These calculated values have been blurred a little, so none is exact.

Within approximate HSE06, the metastable transition level above valence band (+1/0) for W$_\text{Hf}$–C$_\text{O}$ in monoclinic HfO$_2$ (P2$_1$/c) (remark: C_O–W_Hf can rearrange into a lower defect) comes to 1.63 eV.
Applied to N$_\text{O}$–Mg$_\text{In}$ in bixbyite In$_2$O$_3$ (Ia$\bar{3}$), approximate r2SCAN gives the metastable transition level above valence band (0/-1) as 0.70 eV.
Next is Zn on Ga's site next to a vacancy of As in zinc-blende GaAs (F-43m), where approximate HSE06 puts the metastable transition level above valence band (+1/0) at about 0.2 eV.
Result for C on O's site next to Sr on Hf's site in HfO2 (Pca21), approximate HSE06 level, metastable transition level above valence band (+3/+2): 2.11 eV.
Applied to Mg$_\text{Al}$–C$_\text{Al}$ in alpha-Al$_2$O$_3$ (R$\bar{3}$c), approximate HSE06 gives the metastable transition level above valence band (-2/-3) as 6.69 eV.
Entry for N$_\text{O}$–Ga$_\text{Hf}$ in ZrHfO$_4$ (Pc, an ordered alloy): approximate HSE06 metastable transition level above valence band (0/-1) = 1.8 eV.
Q: What is the approximate HSE06 metastable transition level above valence band (0/-1) for H$_\text{i}$–Mg$_\text{Ti}$ in anatase (TiO$_2$)? A: about 1.02 eV.
Based on approximate HSE06, the metastable transition level above valence band (+1/0) for Si on Al's site next to a vacancy of As in zinc-blende AlAs (F-43m) (remark: Si_Al–v_As can rearrange into a lower defect) is estimated at 0.65 eV.
Using approximate HSE06, we find that the metastable transition level above valence band (-1/-2) for Sc on Ti's site next to a vacancy of Sr in tetragonal SrTiO3 (I4/mcm) (remark: sensitive to the host's soft mode; the perfect host can distort, which the reference lacks) is about 1.23 eV.
With the approximate r2SCAN functional, the metastable transition level above valence band (0/-1) for F on O's site next to La on Hf's site in HfO2 (Pca21) works out to 4.7 eV.
With approximate HSE06, the metastable transition level above valence band (0/-1) for P on Si's site next to P on Si's site in beta-Si3N4 (P63/m) is 4.77 eV.
